Surrogate-model predictions

Crystal  Symmetry  System  Theory  Result
monoclinic HfO₂  -  complex of a Hf vacancy and an interstitial vanadium atom  ML-estimated hybrid DFT (HSE06)  binding energy Eb (V_{Hf} (q = -1) + vanadiumᵢ (q = +3) -> (V_{Hf}-vanadiumᵢ) (q = +2), energy released on pairing) 3.62 eV
θ-Al2O3  -  single Be interstitial and one Fe atom in an interstitial position on neighbouring sites  ML-estimated HSE06  complex binding energy for total charge +3 -0.96 eV
wurtzite BeO  -  In occupying one Be site and an extra K atom between lattice sites on neighbouring sites  ML-HSE06  binding energy (positive if they attract) (In_Be(-1) + K_i(0) → In_Be–K_i(-1)) 1.93 eV
m-ZrO2  -  Ga on Zr's site next to Sn on Zr's site  surrogate HSE06  neutral binding energy 0.19 eV
C  Fd-3m  O_C-Pt_C complex  estimated HSE06  pair binding energy (O_C(+1) + Pt_C(+1) → O_C–Pt_C(+2)) 2.83 eV
zinc-blende BAs  -  nearest-neighbor pair of substitutional Sr on the B sublattice and Ga in place of one B atom  ML-HSE06  binding energy (positive if they attract) (Ga_B(0) + Sr_B(-1) → Ga_B–Sr_B(-1)) -0.08 eV
cubic GaAs  -  one Li atom in an interstitial position in the first coordination shell of Si substituting for Ga  estimated HSE06  binding energy (Fermi level at mid-gap) -0.38 eV
bixbyite In2O3  -  substitutional scandium on the indium sublattice beside magnesium at an indium site  estimated HSE06  complex binding energy for total charge -1 0.01 eV
4H-SiC  -  nearest-neighbor pair of interstitial Co and a vacancy on the Si site  ML-estimated HSE06  binding energy of the complex formed via v_Si(0) + Co_i(+1) → v_Si–Co_i(+1) 3.02 eV
diamond cubic Si  Fd-3m  C substituting for Si in the first coordination shell of interstitial Mn  ML-predicted HSE06  binding energy (Fermi level at mid-gap) 0.07 eV
α-quartz SiO2  -  Se on O's site next to interstitial O  ML-HSE06  binding energy when E_F lies at mid-gap 2.48 eV
wurtzite AlN  -  Si at a site normally held by Al paired with Mn substituting for Al at nearest-neighbour distance  surrogate HSE06  binding energy for E_F pinned at the conduction band's bottom 0.55 eV